Estimates from a network trained on simulations

ML-r²SCAN with HSE06 band edges predicts that β-Ga2O3(001) with a Re2P overlayer (remark: this method failed a lab check) has a φ_Bn of 0.72 eV.